Estimates for ideal, clean interfaces

a BN(0001) (P6_3/mmc)/InP(111)A (F-43m) junction was studied in surrogate r2SCAN+rVV10, where its work per unit area to separate the interface into two free surfaces equals 0.33 J/m2.
a Ni3Si(110) (Pm-3m)/Bi12GeO20(110) (I23) junction was studied in surrogate r2SCAN+rVV10 (remark: this method failed a lab check: work of separation), where its work per unit area to separate the interface into two free surfaces equals 1.83 J/m2.
Within surrogate r2SCAN+rVV10, a HfRu(100) (Pm-3m)/Li(110) (Im-3m) junction is found to have a work per unit area to separate the interface into two free surfaces of 2.61 J/m2.
Within surrogate r2SCAN+rVV10, a NbN(100) (Fm-3m)/ZrSe3(101) (P2_1/m) junction (remark: this method failed a lab check: work of separation) is found to have a work per unit area to separate the interface into two free surfaces of 1.16 J/m2.
Within surrogate r2SCAN+rVV10, a Sm2O2S(01-11) (P-3m1)/SrCaSi(101) (Pnma) junction is found to have a work per unit area to separate the interface into two free surfaces of 1.07 J/m2.
Within surrogate r2SCAN+rVV10, an Ir2P(111) (Fm-3m)/Ge(111) (Fd-3m) junction (remark: this method failed a lab check: work of separation) is found to have a work per unit area to separate the interface into two free surfaces of 3.13 J/m2.
Within surrogate r2SCAN+rVV10, a Nb2AlC(0001) (P6_3/mmc)/Co2Al9(101) (P2_1/c) junction is found to have a work per unit area to separate the interface into two free surfaces of 4.36 J/m2.
Within surrogate r2SCAN+rVV10, a Pd7Se4(010) (P2_12_12)/ZnSe2(110) (Pa-3) junction (remark: this method failed a lab check: work of separation) is found to have a work per unit area to separate the interface into two free surfaces of 1.5 J/m2.